Approximate values from a learned model for materials that may not exist

BaCaPdPt (space group P4/mmm, #123) | ML-r²SCAN | interband ε2 (1 eV): 31.9
VMnZn2 (space group P4/mmm) | ML-r²SCAN | interband ε2 (1 eV): 26.3